Estimates from a network trained on simulations for possibly hypothetical materials (not simulated directly).

When AgSnLa₂(10-14) surface (space group R-3m) is calculated with ML-BEEF-vdW, on RPBE's structures, the CO adsorption energy (BEEF-vdW) is -1.38 eV. We ran ML-RPBE on Ta₂Co(112) surface (space group I4/mmm) and found that its E_ads of CO (RPBE) is -2.26 eV. We ran ML-DFT-r2SCAN on the (111) surface of V3WFe2 (space group P-4m2) and found that its meta-GGA (r2SCAN) adsorption energy for *H is -1.00 eV. We ran ML-RPBE on La₂Co₂Si₂C(001) surface (space group C2/m) and found that its RPBE-calculated nitrogen adsorption energy ΔE_N* is -0.79 eV. We ran ML-RPBE on Hf₃CdO(130) surface (space group Cmcm) and found that its RPBE-calculated oxygen adsorption energy ΔE_O* is -2.86 eV. We ran ML-DFT-r2SCAN on Co₇Cu₃(111) surface (space group Amm2) and found that its meta-GGA (r2SCAN) adsorption energy for *O is -0.36 eV. When HfFe₂(311) surface (space group Fd-3m) is calculated with ML-BEEF-vdW, on RPBE's structures, the H adsorption energy (BEEF-vdW) is -0.79 eV. When YMoC₂(102) surface (space group Pnma) is calculated with ML-DFT-r2SCAN, the OH adsorption energy (r2SCAN) is -2.25 eV. When the (110) surface of Nb3Co3C (space group Fd-3m) is calculated with an ML model of the study of adsorption in HSE06+D4 (starting from r²SCAN's structures), the H adsorption energy (HSE06+D4) is -1.15 eV. When Sr₂ErBiO₆(001) surface (space group P2₁/c) is calculated with an ML model of the study of adsorption in HSE06 (starting from r²SCAN's structures), the adsorption energy E_ads of H₂O calculated with the HSE06 hybrid functional is -1.08 eV. We ran ML-RPBE on the (001) surface of Zn7NiO8 (space group P4/mmm) and found that its RPBE-calculated carbon adsorption energy ΔE_C* is 4.41 eV. When the (100) surface of Cu15AgGa4 (space group P2/c) is calculated with ML-RPBE, the RPBE-calculated oxygen adsorption energy ΔE_O* is 0.68 eV. When PdPtSi₂(11-1) surface (space group P2₁/m) is calculated with ML-RPBE, the RPBE-calculated hydrogen adsorption energy ΔE_H* is -0.53 eV. When CrB₆Mo₃Ir₃Pd(10-13) surface (space group P6/mmm) is calculated with ML-RPBE, the RPBE-calculated hydrogen adsorption energy ΔE_H* is -0.57 eV. We ran ML-RPBE on Zr₆C₄Sb(001) surface (space group Cmcm) and found that its RPBE-calculated nitrogen adsorption energy ΔE_N* is -2.34 eV. We ran ML-DFT-r2SCAN on HfGaCu(112) surface (space group P4/nmm) and found that its meta-GGA (r2SCAN) adsorption energy for *H is -0.93 eV. When YIn(010) surface (space group Cmcm) is calculated with ML-RPBE, the RPBE-calculated nitrogen adsorption energy ΔE_N* is -0.89 eV. We ran ML-DFT-r2SCAN on Ga₃Te₂(01-15) surface (space group R-3m) and found that its meta-GGA (r2SCAN) adsorption energy for *H is 0.22 eV. When Rh₃PdPt₁₂(102) surface (space group P4/mmm) is calculated with ML-DFT-r2SCAN, the meta-GGA (r2SCAN) adsorption energy for *H is -0.64 eV. We ran ML-RPBE on Li₂Pd₃Au₃(112) surface (space group Pmmm) and found that its RPBE-calculated hydrogen adsorption energy ΔE_H* is -0.33 eV. We ran ML-DFT-r2SCAN on the (01-12) surface of Hf3SnSe7S8 (space group R3) and found that its meta-GGA (r2SCAN) adsorption energy for *S is 0.12 eV. We ran ML-DFT-r2SCAN on ZrTiC₂(0001) surface (space group R-3m) and found that its meta-GGA (r2SCAN) adsorption energy for *Cl is -2.76 eV. We ran ML-DFT-r2SCAN on MgZr₆Co₈(100) surface (space group Fm-3m) and found that its meta-GGA (r2SCAN) adsorption energy for *F is -2.55 eV. We ran ML-DFT-r2SCAN on SrCu₃Si₂(001) surface (space group C2/m) and found that its meta-GGA (r2SCAN) adsorption energy for *H is -0.37 eV. When RbKPbO₃(11-2) surface (space group C2/c) is calculated with an ML model of the study of adsorption in HSE06+D4 (starting from r²SCAN's structures), the H₂O adsorption energy (HSE06+D4) is -0.99 eV. We ran an ML model of the study of adsorption in HSE06 (starting from r²SCAN's structures) on the (011) surface of Ca2LaIr (space group Cmcm) and found that its adsorption energy E_ads of S at the HSE06 level is -3.14 eV. When Ba₂Pb₃O₈(31-1) surface (space group C2/m) is calculated with ML-RPBE, the RPBE-calculated hydrogen adsorption energy ΔE_H* is -1.08 eV. We ran ML-DFT-r2SCAN on Cu₂BeSiS₄(100) surface (space group I-4) and found that its meta-GGA (r2SCAN) adsorption energy for *H is -0.14 eV. We ran ML-DFT-r2SCAN on Pr₅MgIn₃(10-10) surface (space group P6₃/mcm) and found that its meta-GGA (r2SCAN) adsorption energy for *O is -3.37 eV. When Mo₄GeB₂(110) surface (space group Cmcm) is calculated with an ML model of the study of adsorption in HSE06 (starting from r²SCAN's structures), the adsorption energy E_ads of Cl at the HSE06 level is -1.85 eV. When the (0001) surface of Rh (space group P63/mmc) is calculated with ML-DFT-r2SCAN, the meta-GGA (r2SCAN) adsorption energy for *H is -0.67 eV. When Ru₂TiSn(110) surface (space group Fm-3m) is calculated with ML-RPBE, the RPBE-calculated oxygen adsorption energy ΔE_O* is -0.86 eV.